Estimates, from a fitted model

Table. ML-estimated total thermal conductivity [W/(cm K)].
F8 Li2 Y1 Yb1 = 0.029
Ca3 Ga1 P3 = 0.025
Ca0.5Yb0.02Mg0.5SiN2O0.03 = 0.08
Al1 Se1 = 0.14
K3 Li3 S5 Si1 = 0.013
Nd2Ti2Se7 = 0.0068
Se4 Tm2 Zn1 = 0.021
FePdS3 = 0.09